Learned estimates of DFT results for possibly hypothetical materials (not first-principles results)

[ML-hybrid DFT (HSE06)] BiCrTeO6 [P4/nnc, tetragonal]: estimated band gap = 3.32 eV
[ML-hybrid DFT (HSE06)] Hf2Cr6In2SbAs8 [P-31m, trigonal]: estimated band gap = 0.00 eV
[ML-HSE06 with spin-orbit coupling] Sn2TeS [P21/m]: estimated band gap = 0.52 eV
[ML-hybrid DFT (HSE06)] Na6LiSc14As7Se14 [P-3, trigonal]: estimated band gap = 0.74 eV
[ML-hybrid DFT (HSE06)] Ca3Ce2NpN6 [C2/m, monoclinic]: estimated band gap = 1.52 eV
[ML-hybrid DFT (HSE06)] P12H11IFeO [P21]: estimated band gap = 3.19 eV
[ML-DD-r2SCANH with spin-orbit coupling] Pb8Zr7SnO24 [Pm-3m]: estimated band gap = 3.61 eV
[ML-hybrid DFT (HSE06)] Fe2TiPd4P4 [Pm, monoclinic]: estimated band gap = 0.00 eV
[ML-hybrid DFT (HSE06)] ordered PtSe0.75S0.25 [P4_2/nmc, tetragonal]: estimated band gap = 1.26 eV
[ML-hybrid DFT (HSE06)] ordered ZnTe0.2Se0.8 [I-4, tetragonal]: estimated band gap = 2.29 eV
[ML-hybrid DFT (HSE06)] Na3PdCo3O8 [R-3m, rhombohedral]: estimated band gap = 3.25 eV
[ML-hybrid DFT (HSE06)] Cs4Nb7VBi4O28 [Pmc2_1, orthorhombic]: estimated band gap = 3.41 eV